# Output of a DFT surrogate for possibly hypothetical materials

At the ML-r²SCAN+rVV10 with HSE06 band edges level, Rb2PtS2(001) [Immm] on CuGaS2(101) [I-42d] shows a hole barrier from the film into the substrate of 1.58 eV.
At the ML-r²SCAN level, Ti4LaO3 in P63/mmc, hexagonal shows an electron-phonon resistivity at 300 K of 64 μΩ cm.
At the ML-r²SCAN level, Cr2AuHS4 in P-1, triclinic shows a static εr of 10.2.
At the ML-r²SCAN level, a Cd2Cs3H8(1-10) slab in P-1, triclinic shows an E_surf of 0.13 J/m².
At the ML-r²SCAN+rVV10 level, ZrTe2 (2L) (remark: this method failed a lab check) shows a work of separation W_sep of 0.323 J/m².
At the ML-DD-RSH-CAM level, the point defect Li_Ca in Ca4LaO10B3 in Cm, monoclinic (remark: further charges may be stable) shows an E(1-/0) - E_VBM of 2.26 eV.
At the ML-r²SCAN+U level, Na2UO5Bi in Cmcm, orthorhombic shows a shear modulus G of 34.5 GPa.
According to ML-HSE06, SrSb2O6 in P-31m, trigonal has a formation energy from the elements of -1.93 eV per atom.